Approximate values from a learned model for possibly hypothetical materials

At the ML-DFT (r2SCAN) level, AgPt4Si3Sr2 (P-4m2) shows a hyperbolic spectral bandwidth Δ(ħω) of 0.00 eV. At the ML-DFT (r2SCAN) level, YZrVGaB8 (I-4) shows a hyperbolic spectral bandwidth Δ(ħω) of 0.00 eV.